| crystal | symmetry | system | method | remark | result |
|---|---|---|---|---|---|
| FeCo$_{14}$Si$_{12}$ | No. 4 | - | ML-r2SCAN meta-GGA | - | bare plasma frequency ω$_{pl}$ 1.5 eV |
| Ag$_{4}$ScGd$_{3}$(MoO$_{4}$)$_{8}$ | No. 12 | - | ML-r²SCANh | - | estimated energy gap 3.5 eV |
| Re(0001) on top of baddeleyite-type HfO$_{2}$(001) | - | - | ML-r²SCAN+rVV10 with HSE06 band edges | - | barrier height Φ$_{Bn}$ 1.8 eV |
| amorphous GeSbSe (atomic ratio Ge:Sb:Se = 23:36:41) | - | - | ML-r²SCAN+rVV10 | a learned potential made the glass | Young's modulus of elasticity 27 GPa |
| amorphous Ti–Sc–Si–O–N (19.2 at.% Ti, 10.2 at.% Sc, 8.3 at.% Si, 46.8 at.% O and 15.6 at.% N) | - | - | an ML model of a learned potential | - | mass density ρ$_{m}$ 3.9 g cm⁻³ |
| amorphous SiAsTeSeS (atomic ratio Si:As:Te:Se:S = 16:16:27:17:24) | - | - | ML-r²SCAN+D3 | a learned potential made the glass | estimated band gap excluding tail states 1.6 eV |
| Cs$_{6}$MnCl$_{8}$ | No. 225 | - | ML-r²SCAN+rVV10 | - | estimated energy gap 3.6 eV |
| Cd$_{2}$ZnTe$_{2}$Se | No. 36 | C at the Se position | ML-HSE06 hybrid DFT | further charges may be stable | (0/-) CTL above the VBM 0.4 eV |
| NaCd2AlSe4 | I-42m | Nd on Cd's site, in the growth that favours it most | ML-r²SCAN with HSE06 band edges | further charges may be stable | formation energy with the Fermi level at midgap 0.7 eV |
| CaZrO$_{3}$/La$_{0.5}$Bi$_{0.5}$In$_{0.5}$Y$_{0.5}$O$_{3}$, pseudomorphic on SrTiO$_{3}$(001) | - | - | an ML model of a dielectric-dependent hybrid + spin-orbit coupling | this method failed a lab check | CBO (La$_{0.5}$Bi$_{0.5}$In$_{0.5}$Y$_{0.5}$O$_{3}$ relative to CaZrO$_{3}$) -0.9 eV |
| Sc$_{2}$Pd$_{5}$Cu | No. 55 | - | ML-r2SCAN meta-GGA | - | formation energy -0.8 eV per atom |
| Er$_{5}$Ga$_{3}$/β-Ga$_{2}$O$_{3}$(001) interface | - | - | ML-r2SCAN meta-GGA | - | γ$_{int}$ -4.0 J/m^2 |
| Zn$_{3}$In$_{4}$Ni$_{3}$Sb$_{6}$S$_{24}$ | No. 2 | - | ML-r²SCAN+rVV10 | - | formation energy -0.5 eV per atom |
| amorphous InPTe (atomic ratio In:P:Te = 31:8:61) | - | - | ML-r²SCAN+rVV10 | a learned potential made the glass | Young's modulus of elasticity 25 GPa |
| CdIn2Pb4S8 | P42/nmc | - | ML-HSE06 hybrid DFT | - | estimated energy gap 1.8 eV |
| bilayer CoP | - | - | ML-r²SCAN+rVV10 | this method failed a lab check | energy per unit area required to separate the layers 0.53 J/m^2 |
| Pa$\bar{3}$ MgTe$_{2}$(100)/P6$_{3}$/mmc MoS$_{2}$(0001) interface | - | - | ML-r²SCAN+rVV10 with HSE06 band edges | - | VBO (MgTe$_{2}$ relative to MoS$_{2}$) 0.2 eV |
| amorphous Zn38In36W26 oxide | - | - | ML-r2SCAN meta-GGA | a learned potential made the glass | static dielectric constant 15 |
| antifluorite Mg$_{2}$C | - | Li at the Mg position, growth conditions most conducive to defect formation | ML-r²SCAN with HSE06 band edges | further charges may be stable | formation energy with the Fermi level at midgap 0.6 eV |
| TaMnP | No. 62 | (112)-oriented surface | ML-r2SCAN meta-GGA | - | E$_{vac}$ − E$_{F}$ 4.2 eV |
| BaMgAsF | No. 129 | O at the As position, growth conditions most conducive to defect formation | ML-r²SCAN with HSE06 band edges | further charges may be stable | formation energy with the Fermi level at midgap 1.0 eV |
| ordered ScS$_{2.5}$Te$_{0.5}$ | No. 39 | neutral S vacancy defect, under sulfur-rich conditions | ML-r²SCAN+rVV10 | - | ΔE$_{f}$ 0.4 eV |
| MgGaF5 | Immm | - | ML-r2SCAN meta-GGA | - | m$_{e}$* 0.6 m0 |
| MgTeO3 | R-3 | - | ML-HSE06 hybrid DFT | - | estimated energy gap 4.6 eV |
| ordered In$_{4.5}$Ga$_{0.5}$Bi | No. 123 | - | ML-DFT (PBEsol) | - | shear elastic modulus 6 GPa |
| Sc$_{0.5}$Ba$_{0.5}$O$_{1.07}$N$_{0.12}$ in contact with SiGe$_{3}$ | - | - | ML-r²SCAN with hybrid band edges | a learned potential made the glass; this method failed a lab check | CBO (Sc$_{0.5}$Ba$_{0.5}$O$_{1.07}$N$_{0.12}$ relative to SiGe$_{3}$) 1.8 eV |
| Y$_{16}$GeO$_{19}$(SO$_{3}$)$_{7}$ | No. 1 | (01$\bar{1}$)-oriented surface | ML-r2SCAN meta-GGA | - | specific surface energy 0.8 J/m^2 |
| YSc$_{4}$N$_{5}$ | No. 129 | - | ML-HSE06 hybrid DFT | - | estimated energy gap 0.6 eV |
| amorphous Al–Ta–Si–O (12.1 at.% Al, 11.1 at.% Ta, 10.4 at.% Si and 66.5 at.% O) | - | - | ML-r2SCAN meta-GGA | a learned potential made the glass | form. energy -3.0 eV per atom |
| SmCu2Ga2 | P4/nmm | - | ML-r2SCAN meta-GGA | - | shear elastic modulus 43 GPa |
| InP$_{0.125}$As$_{0.875}$/InP, pseudomorphic on InP(001) | - | - | ML-HSE06 + spin-orbit coupling | this method failed a lab check | CBO (InP relative to InAs$_{0.875}$P$_{0.125}$) 0.4 eV |
| NbS$_{2}$ | No. 40 | (001)-oriented surface | ML-r2SCAN meta-GGA | - | specific surface energy 0.1 J/m^2 |